| Compound | Symmetry | Functional | Band gap pressure coefficient [meV/GPa] |
|---|---|---|---|
| Ba3S2Te | Immm | ML-r²SCAN+rVV10 | -51 |
| AsO4Ru | Cmcm | ML-r²SCAN | -5 |
| CoF6GaIn | P312 | ML-r²SCAN+U | -143 |
| C3In2N6 | R-3c | ML-r²SCAN+rVV10 | 34 |
| BaCLa2N4 | Cmcm | ML-r²SCAN | -24 |
| MnO3W | P-1 | ML-r²SCAN+U | -10 |
| BaNi4O16SrV4 | I-4c2 | ML-r²SCAN+U | -11 |
| C4H7ClINSe2 | Cc | ML-r²SCAN+rVV10 | -70 |
| Ga2InN3 | Cmc2_1 | ML-r²SCAN | 28 |
| Ga2GeSe4 | C2/m | ML-r²SCAN+rVV10 | -35 |
| MnSb2O3Cl2 | Pnma | ML-r²SCAN+rVV10 | -51 |
| RbCrP2O7 | P21/c | ML-r²SCAN+U | 45 |
| CaO8Sr2V2 | R-3m | ML-r²SCAN | 11 |
| Cs2H6O6Pb | R-3 | ML-r²SCAN | 50 |
| Zn2GeSb2O8 | C2/c | ML-r²SCAN+U | 15 |
| Ge2SnTe3 | Cm | ML-r²SCAN | -99 |
| Au2Li2Se7 | P-1 | ML-r²SCAN+rVV10 | -86 |
| CoMoO6Zn2 | P2_1/c | ML-r²SCAN+U | -17 |
| InC10O2H8I2 | C2/m | ML-r²SCAN+rVV10 | -90 |
| FGaLiO4P | P-1 | ML-r²SCAN+U | 76 |
| AcCa12LaN5PSb4 | Im-3m | ML-r²SCAN+rVV10 | -30 |
| TiOI | Pmmn | ML-r²SCAN+U+rVV10 | -15 |
| Sr2YBiO6 | P21/c | ML-r²SCAN | 47 |
| C4CaS12Zn3 | R32 | ML-r²SCAN | -38 |